* Zn0.3125Cd0.6875Se–CdS0.75Se0.25 heterointerface, coherently strained to (001)-oriented GaSb: ML-HSE06 + spin-orbit coupling (remark: this method failed a lab check) Ev(first layer) - Ev(second layer) 0.31 eV
* Gd2Na2F [R-3m]: ML-r²SCAN bulk resistivity at room temperature 55 μΩ-cm
* GaMoZr [Cmcm]: ML-r²SCAN predicted band gap 0.00 eV
* amorphous (MgO)0.843(Ta2O5)0.081(BaO)0.076: ML-r²SCAN+rVV10 (remark: a learned potential made the glass) elastic modulus (E) 112 GPa
* CeNaP2Se6 [P21/c]: ML-r²SCAN+rVV10 mh 15.7 m_0
* Pd10Ag3Nb6Ta6 [P-3m1]: ML-r²SCAN mean linear CTE at 300 K 9.0 ×10⁻⁶ K⁻¹
* LiKB2Se4 [P1]: ML-r²SCAN, quasi-harmonic to first order direction-averaged linear expansion coefficient αL(300 K) computed with the r2SCAN functional 23.4 ×10⁻⁶ K⁻¹
* Ga3Ba2Ge [Pmm2], (111) surface plane: ML-r²SCAN+rVV10 surface formation energy 0.81 J m⁻²
* ordered MgSe0.75S0.25 [Pmn21], N-for-Se substitution (NSe): ML-HSE06 (remark: further charges may be stable) trap level Et − Ev (0/−1) 0.85 eV
* film of Cd(0001) on BaSO4(100): ML-r²SCAN+rVV10 (remark: this method failed a lab check) interface separation energy 0.34 J m⁻²
* V3Ti5 [P4/mmm], (110) surface plane: ML-r²SCAN electron work function 4.37 eV
* MnBeO3 [R-3]: ML-r²SCAN+rVV10 E_form -2.36 eV atom⁻¹
* single-layer MoSi2N4 in contact with Sb(01-12): ML-r²SCAN+rVV10 with HSE06 band edges (remark: this method failed a lab check) n-SBH 0.47 eV
* periclase (magnesia), Mg vacancy defect (VMg): ML-r²SCAN (remark: further charges may be stable) trap level Et − Ev (0/−1) 0.92 eV
* PtTe2(0001)/AlN(11-20) interface: ML-r²SCAN+rVV10 (remark: this method failed a lab check) work of separation per unit area 0.49 J m⁻²
* La2Te5O13 [P-1], at 300 K: ML-r²SCAN lattice thermal conductivity κ_pure of isotopically pure material 1.22 W/m-K